Learned estimates of DFT results for known or invented materials

We ran ML-r²SCAN+rVV10 on the (011) face of Na4Ba3Bi4 (Immm) and found that its surface energy σ is 0.55 J/m^2.
When the (118) face of Pr2Zn (I4/mmm) is calculated with ML-DFT-r2SCAN, the surface energy σ is 0.93 J/m^2.